* Mn6Tl2Si3Se13 (P-1): ML-r2SCAN and r2SCAN+rVV10 static dielectric constant 17.3